Values estimated by a neural network for materials that may not exist (not simulated directly).

1. amorphous Se68Ge19Zn13 oxide: ML-r2SCAN+rVV10 (remark: a learned potential made the glass) Young modulus 40.9 GPa
2. melt-quenched amorphous La17.1Ti14W3.8O65.1: ML-r2SCAN+rVV10 (remark: a learned potential made the glass) Young modulus 86 GPa
3. amorphous Zr34Te23Se22S21: ML-r2SCAN+rVV10 (remark: a learned potential made the glass) Young modulus 40.6 GPa
4. melt-quenched amorphous La16.2Hf9.1Ta5.3Ge4.6O64.9: ML-r2SCAN+rVV10 (remark: a learned potential made the glass) Young modulus 94 GPa